A machine-learned model estimated all of the following values to approximate the stated functional; they are not calculations or measurements. Some random noise has been added.

Using ML-predicted r2SCAN+rVV10, we find that the separation energy per unit area (after relaxation, impurity kept on the side that minimizes the energy) for Sr-ended SrHfO3(101) (orthorhombic perovskite structure) covered first with a sheet density of 8.3e14 H atoms per cm² and then with Au(111) (remark: this method failed a lab check: a work of adhesion's change between two substrates) is 1.1 J/m².
Method: ML-predicted r2SCAN+rVV10; property: relaxed separation work (lower of the values for leaving the impurity on the film or on the substrate); structure: an interface holding F at an areal density of 4.4 nm^-2 between RuAl(110) and HfO2(210) (polar orthorhombic hafnia structure) (remark: this method failed a lab check: a work of adhesion's change between two substrates); value: 1.1 J/m2.
The short answer is that the ML-predicted r2SCAN segregation energy per atom (most stable interface position minus a position inside the semiconductor) for interstitial S at an interface site in the TiN (rock salt)/SiGe(001) stack (remark: an idealized interface) is about -4.4 eV.
For reference, the ML-predicted HSE06 pair stabilization energy (energy saved by combining two neutral defects into a neutral complex) for the V_B defect immediately neighbouring Nb occupying one B site in BAs is about 2.71 eV.
Question: For the nearest-neighbour pair of the As_Ge substitutional defect and an interstitial Hf atom in SiGe (F-43m), what is the binding energy (separated minus paired, all defects neutral) in ML-predicted HSE06? Answer: 0.4 eV.
Next is NiAl(110) in contact with MoSi2(001) (molybdenum disilicide structure) across an interface containing 6.5e14 atoms/cm² of B (remark: not checked against measurements), where ML-predicted r2SCAN puts the relaxed film-substrate work of separation at 2.52 J/m2.
Density functional theory with ML-predicted r2SCAN puts the dopant segregation energy (best interface site relative to the semiconductor interior, negative if the interface is preferred) for one Mo atom in an interstitial position at the buried interface of Re-covered Si(111) (remark: an idealized interface) at -2.42 eV.
This section concerns substitutional La on the Si site with Br on a host lattice site as its nearest neighbour in silicon, whose neutral-state binding energy in ML-predicted HSE06 is 3.33 eV.
Applied to SiO2(0001) (quartz structure) coated with Mo(110), with a sheet density of 7.3e14 B atoms per cm² at the boundary (remark: this method failed a lab check: a work of adhesion's change between two substrates), ML-predicted r2SCAN+rVV10 gives the work of separation (relaxed, with the impurity staying on whichever surface gives the lower energy) as about 0.5 J/m2.
